Rough figures, taken from calculations and perturbed at random

Q: What does approximate HSE06 give for a Mg_Hf substitution paired with W substituting for Hf in HfZrO4 (Pc) (an ordered alloy) (remark: the host may rearrange around Mg_Hf–W_Hf(+2); the host may rearrange around Mg_Hf(0))?
A: The binding energy (positive if they attract) (Mg_Hf(0) + W_Hf(+2) → Mg_Hf–W_Hf(+2)) is 0.69 eV.

Q: What does approximate HSE06 give for the C interstitial in charge state -2 in monoclinic HfO2?
A: The hopping barrier for long-range diffusion (within the (1 0 0) plane) is 1.79 eV.

Q: What does approximate HSE06 give for Al at a site normally held by Ga directly beside substitutional Zn on the Ga site in β-Ga2O3?
A: The charge-conserving binding energy for Al_Ga(0) + Zn_Ga(-1) → Al_Ga–Zn_Ga(-1) is 0.43 eV.

Task: estimate the approximate HSE06 result for a nearest-neighbor pair of an In vacancy and Be in place of one In atom in cubic InP (F-43m) (remark: Be_In–v_In(0) can rearrange into a lower defect; the host may rearrange around Be_In–v_In(0); Be_In–v_In can rearrange into a lower defect; v_In(0) can rearrange into a lower defect; the host may rearrange around v_In(0); v_In can rearrange into a lower defect).
Answer: binding energy with pair and constituents neutral 1.69 eV